| Formula | Space group | Case | Functional | Result |
|---|---|---|---|---|
| trigonal Mg2Ga2Se5 | P-3m1 | - | ML-GW (G0W0@r2SCAN) | predicted least direct gap with spin-orbit coupling 1.80 eV |
| orthorhombic Rh6Zn5Sn | Immm | - | ML-DFT-r2SCAN | sunlight absorbed by an opaque piece 40.3 % |
| tetragonal BaB2C2 | I4/mcm | - | ML-DFT-HSE06 | predicted least direct gap with spin-orbit coupling 0.84 eV |
| rhombohedral Cu2Pd5Au11 | R3m | - | ML-DFT-r2SCAN | least unscreened plasma energy over polarisations 5.74 eV |
| tetragonal PaNi2P2 | I4/mmm | - | ML-DFT-r2SCAN | vibrational free energy (1000 K) -359 meV/atom |
| HgMgS2 | C222 | - | ML-r2SCAN shifted to the HSE06 gap | birefringence at long wavelengths 0.038 |
| LaMgTe4As | R3 | - | ML-r2SCAN with spin–orbit coupling | conduction spin splitting 16.7 meV |
| P63/m Nb3Te4(10-10) on P-421m AgYTe2(001), fit 2 | - | - | ML-r2SCAN+rVV10 | shortest distance across 2.84 Å |
| tetragonal La2IrAl8 | P4/mmm | - | ML-DFT-r2SCAN | states at Fermi level 0.306 per eV per atom |
| hexagonal ZrAl21Zn3Cu3 | P6_3/mmc | - | ML-DFT-r2SCAN | interband ε2 (1.5 eV) 52.0 |
| rhombohedral MnV4GaSiW | R3m | - | ML-DFT-r2SCAN | Debye temperature 488 K |
| Bi3ScZr3O12 | C2 | - | ML-DFT-r2SCAN | volume 13.7 Å³/atom |
| HfO2 | P21/c | interstitial B | ML-r2SCAN, against HSE06's band edges | defect's deepest level, from the nearer band edge 1.58 eV |
| Ba3ZrF10 | Cmcm | - | ML-DFT-r2SCAN | predicted band gap with spin-orbit coupling 6.98 eV |
| Ba4Ra2Sr2CaTe9 | Pmmm | - | ML-r2SCAN+rVV10 | predicted band gap with spin-orbit coupling 1.63 eV |
| tetragonal ordered Sn0.5Ge0.5P | I-42d | - | ML-DFT-r2SCAN | electron mass (along c) 0.35 m_e |
| cubic Ti4Be2N | Fd-3m | - | ML-DFT-r2SCAN | reflectance (650 nm) 52.4 % |
| triclinic BaSb2Se2S6 | P-1 | - | ML-r2SCAN+rVV10 | predicted least direct gap slope with log volume 1.69 eV |
| monoclinic Mg2Ni3Ga2 | C2/m | - | ML-DFT-r2SCAN | reflectance (550 nm) 53.5 % |
| tetragonal I2CFeRh4 | P4/mmm | - | ML-DFT-r2SCAN | spin polarisation of current 9 % |
| orthorhombic Ni4BMoP3Pd8 | Amm2 | - | ML-DFT-r2SCAN | reflectance (550 nm) 54.6 % |
| tetragonal CaAuIn6 | P4/mmm | - | ML-DFT-r2SCAN | unscreened plasma energy of free electrons 5.03 eV |
| Ba3Ti3O8 | P4/mmm | - | ML-DFT-r2SCAN | states at Fermi level 0.212 per eV per atom |
| monoclinic Cs3NaAg2As2 | Pm | - | ML-r2SCAN with spin–orbit coupling | conduction spin splitting 0.1 meV |